Properties predicted by machine learning for known or invented materials (not simulated directly).

crystal & space group & theory & remark & result \\
\hline
Sc$_4$AgZn$_2$Ga & R$\bar{3}$m, #166 & ML-r2SCAN & - & plasma frequency ω$_p$ 3.68 eV \\
melt-quenched amorphous Ag$_4$S$_{53}$Se$_{28}$Si$_{15}$ & - & ML-r²SCAN+rVV10 & a learned potential made the glass & density 2.90 g/cc \\